Within ML-r2SCAN and r2SCAN+rVV10, Sc2Si2O9H4 (space group P1, #1) is found to have an electronic dielectric constant of 3.0.

Cu2CdVTeSe3 (space group Cm) was studied in ML-HSE, where its electronic dielectric constant equals 8.

Na4PbCl6 (space group Cmcm) was studied in ML-r²SCAN, where its electronic part of the relative permittivity at the r²SCAN level equals 2.9.

Within ML-r²SCAN, Pb6B10O21 (space group P-1, #2) is found to have an electronic dielectric constant of 3.6.

Hf5BiSi5BO24 (space group Imm2, #44) was studied in ML-r²SCAN, where its electronic part of the relative permittivity at the r²SCAN level equals 4.0.

NiGeO3 (space group Pmma, #51) was studied in ML-PBEsol+U, where its electronic dielectric constant equals 4.0.

Within ML-r²SCAN, MnScAlS4 (manganese scandium aluminum sulfide) (space group Imma, #74) is found to have an electronic dielectric constant of 6.6.

Within ML-r²SCAN, Cd9Sr3Se4S8 (space group Imm2, #44) is found to have an electronic part of the relative permittivity at the r²SCAN level of 5.6.